Learned estimates of DFT results for known or invented materials (not simulated directly).

At the ML-r²SCAN with HSE06 band edges level, Ga vacancy in Ga3TlP4 (P-43m) (in the growth that favours it most) (remark: further charges may be stable) shows a formation energy with Fermi level in mid gap of 2.57 eV.
According to ML-r²SCAN+rVV10, Zn5SeS4 (I-4m2) (at 300 K) has an isotopically pure lattice thermal conductivity of 20.1 W/(m K).